| crystal | symmetry | case | method | remark | transition level above valence band (+1/0) [eV] |
|---|---|---|---|---|---|
| As2S3 | P21/c | I on S's site | ML-HSE06 | further charges may be stable | 1.65 |
| AsLaOZn | P4/nmm | Zr-for-La substitution (ZrLa) | ML-r2SCAN with HSE06 band edges | further charges may be stable | 1.20 |
| CaO₆P₂ | P3̄1m | Cl-for-O substitution (ClO) | ML-r2SCAN with HSE06 band edges | further charges may be stable | 5.61 |
| rubidium technetium oxide (RbTcO₄) | I4₁/a | O vacancy (VO) | ML-HSE06 | further charges may be stable | 2.97 |